SmCoMg5 in P4/mmm; ML-DFT-r2SCAN; intrinsic resistivity at 300 K: 24.5 μΩ-cm
BaAu3In3 in Pmmn; ML-DFT-r2SCAN; intrinsic resistivity at 300 K: 31.0 μΩ-cm
CaNiO3 in R-3c; ML-DFT-PBEsol; intrinsic resistivity at 300 K: 44.0 μΩ-cm
Sr2ZnGeSi2 in Pmm2; ML-DFT-r2SCAN; intrinsic resistivity at 300 K: 49 μΩ-cm
AuAg7 in I4/mmm; ML-DFT-PBEsol; intrinsic resistivity at 300 K: 2.32 μΩ-cm
Ni3MnN in P4/m; ML-DFT-r2SCAN; intrinsic resistivity at 300 K: 50 μΩ-cm
ScMg2Te in Cmcm; ML-DFT-r2SCAN; intrinsic resistivity at 300 K: 41.9 μΩ-cm
Ti2SiB2 in P-6m2; ML-DFT-r2SCAN; intrinsic resistivity at 300 K: 13.7 μΩ-cm
PtMnC2 in R-3m; ML-DFT-PBEsol; intrinsic resistivity at 300 K: 21.2 μΩ-cm
PrAu2Al2 in P4/nmm; ML-DFT-r2SCAN; intrinsic resistivity at 300 K: 21.3 μΩ-cm
DyGaCuO in P-31m; ML-DFT-r2SCAN; intrinsic resistivity at 300 K: 33.7 μΩ-cm
manganese(II) phosphide in I4/mmm; ML-DFT-PBEsol; intrinsic resistivity at 300 K: 60 μΩ-cm
Nb6MoRu3 in P21/m; ML-DFT-r2SCAN; intrinsic resistivity at 300 K: 26.7 μΩ-cm
Sc5ZrN4 in C2/m; ML-DFT-PBEsol; intrinsic resistivity at 300 K: 35.5 μΩ-cm
Tm2Pd2La in P4/mbm; ML-DFT-r2SCAN; intrinsic resistivity at 300 K: 83 μΩ-cm
Hf2HgC in P3m1; ML-DFT-r2SCAN; intrinsic resistivity at 300 K: 19.2 μΩ-cm